Li_{i} migration in orthorhombic LiCl·H2O (space group Cmcm) (ion charge: 1, path: the easiest) was studied in ML-r2SCAN on a learned potential's paths, where its migration barrier equals 0.3 eV.
Within ML-r2SCAN meta-GGA, amorphous SiO2/HfO2 with a mixed-oxide dipole layer (50% Gd, 50% Y) (remark: a learned potential made the glass; this method failed a lab check; the HfO2 is largely crystalline) is found to have a threshold shift of -0.43 V.
Within ML-r2SCAN+rVV10 with HSE06 band edges, Pna21 ZnCl2(010) on P4mm PbTiO3(100) is found to have a valence offset (film less substrate) of -1.3 eV.
Within ML-r2SCAN+rVV10 with HSE06 band edges, ZnS(0001)A (P6_3mc) [4H polytype] on top of IrP3(100) (Im-3) is found to have a valence offset (film less substrate) of -2.1 eV.
S_{i} migration in orthorhombic ZnGaPS (space group Pmm2) (path: the easiest) was studied in ML-r2SCAN+rVV10 on a learned potential's paths, where its migration barrier equals 0.6 eV.
The (102) surface of Ta4CoZn (space group P4/mcc) was studied in ML-r2SCAN meta-GGA, where its work function equals 4.2 eV.
Within ML-r2SCAN+rVV10 with HSE06 band edges, a NdTe(100) (Fm-3m) contact on BaZrO3(100) (Pm-3m), lattice match 3 (remark: this method failed a lab check; 4f levels left out) is found to have an electron barrier of 0.2 eV.
PtPo7O16 (space group C2/c) (at 300 K) was studied in ML-r2SCAN meta-GGA, where its isotopically pure lattice thermal conductivity equals 1.7 W/(m K).